## a-La0.39Si0.36Sc0.25OxNy (N/(N+O) = 0.27)
ML-r2SCAN meta-GGA results
remark: a learned potential made the glass
energy of formation per atom: -2.88 eV/atom

## a-Si0.55Al0.35Y0.1OxNy (N/(N+O) = 0.38)
ML-r2SCAN meta-GGA results
remark: a learned potential made the glass
energy of formation per atom: -2.30 eV/atom